Estimates from a network trained on simulations for real and hypothetical materials (not first-principles results)

[ML-r2SCAN] rhombohedral Ag2 Pd1 Pt1 in R3m, neutral Ag vacancy, under silver-rich conditions: formation energy = 0.89 eV
[ML-r2SCAN] hexagonal Fe3 Se4 in P63/m, neutral Fe vacancy, under iron-rich conditions: formation energy = 1.06 eV
[ML-r2SCAN] cubic Mn1 O5 Ra1 Ti1 in Pm-3m, neutral O vacancy, under oxygen-rich conditions: formation energy = 1.62 eV
[ML-r2SCAN] trigonal Li2 N2 Zr1 in P-3m1, neutral N vacancy, under nitrogen-rich conditions: formation energy = 4.38 eV
[ML-r2SCAN] hexagonal S1 Se3 Ti3 in P63/m, neutral S vacancy, under sulfur-rich conditions: formation energy = 4.20 eV
[ML-r2SCAN] orthorhombic Ge2 Rh3 Zr1 in Pmc21, neutral Ge vacancy, under germanium-rich conditions: formation energy = 2.51 eV
[ML-r2SCAN] Y5Rh3 in P63/mcm, neutral Rh vacancy, Rh-rich: formation energy = 2.06 eV
[ML-r2SCAN] trigonal Ca1 La4 O15 Ti4 in P-3c1, neutral Ti vacancy, under titanium-rich conditions: formation energy = 13.68 eV